{"compound": "Sn2SbSe3", "space_group": "Immm", "method": "ML-r²SCAN+rVV10", "rigidity modulus [GPa]": 19}
{"compound": "GaAs(110) contacted by Ag3In", "method": "ML-r²SCAN with HSE06 band edges", "remark": "this method failed a lab check", "ΦBn [eV]": 0.8}